The numbers that follow are not calculations or measurements: all are machine-learned estimates of what the specified method would give. Some random noise has been added.

In the ML-predicted HSE06 description of substitutional La on the Ge site directly beside a single Sc atom replacing Ge in SiGe, ordered as zinc blende (the real alloy is random), the binding energy (neutral pair relative to its separate neutral parts, positive if bound) is 1.45 eV.
The value we adopt for the ML-predicted HSE06 total binding energy of a vacancy with two Mg and two Sn on neighbouring lattice sites in germanium (remark: all defects neutral) is about 4.2 eV.
What does ML-predicted HSE06 give for the association energy (energy released on pairing, with all species neutral) of the first-neighbour pair formed by the Au_i defect and an interstitial Ni atom in SiGe, ordered as zinc blende (the real alloy is random)? 1.8 eV.
Turning to a complex of an extra Ta atom between lattice sites and Ge on a host lattice site at nearest-neighbour separation in Si (Fd-3m), the ML-predicted HSE06 neutral binding energy (referenced to the two isolated neutral defects, positive if pairing is favoured) amounts to 0.4 eV.
The ML-predicted HSE06 data give the pair binding energy for one Sb atom in place of a host Si atom paired with a substitutional Cr atom at nearest-neighbour distance in Si (Fd-3m) (remark: all defects neutral) as 1.47 eV.
Based on ML-predicted HSE06, the capture energy (drop in energy on adding one neutral interstitial to the neutral cluster) for silicon containing an extra Al atom between lattice sites attached to a vacancy decorated with three In on adjacent substitutional sites is estimated at about 2.1 eV.
According to ML-predicted HSE06, the incremental interstitial binding energy for the defect in Ge made by adding the H interstitial to a vacancy with three As on neighbouring lattice sites (remark: all defects neutral) equals 2.24 eV.
If you need the cumulative binding energy for a complex of one vacancy and two B and two C on adjoining lattice sites in silicon (remark: all defects neutral), ML-predicted HSE06 gives 2.4 eV.
For reference, the ML-predicted HSE06 binding energy (neutral pair relative to its separate neutral parts, positive if bound) for a pair of adjacent defects in germanium comprising Be on a host lattice site and a single Mo interstitial is about 2.29 eV.
The ML-predicted HSE06 result for the neutral-interstitial binding energy of the complex formed when the Ni interstitial joins a complex of one vacancy and one Mg on adjoining lattice sites in Ge (Fd-3m) is 1.99 eV.
If you need the neutral-pair binding energy for an extra Sc atom between lattice sites next to one P atom in place of a host Ge atom in SiGe (F-43m), ML-predicted HSE06 gives 0.3 eV.
Turning to a monovacancy with one Bi and three Zn substituted in its first shell in silicon (remark: all defects neutral), the ML-predicted HSE06 cumulative binding energy amounts to 8.1 eV.
The ML-predicted HSE06 prediction for the binding energy (separated minus paired, all defects neutral) of Si (Fd-3m) containing substitutional Be and Ru at an interstitial site as nearest neighbours is 2.2 eV.
